# Output of a DFT surrogate for known or invented materials

## tetragonal BaBiS2F (space group P4/nmm)
ML-HSE results
estimated band gap: 1.25 eV

## rhombohedral Au3SbTe (space group R3m)
ML-r²SCAN+rVV10 results
G: 13.6 GPa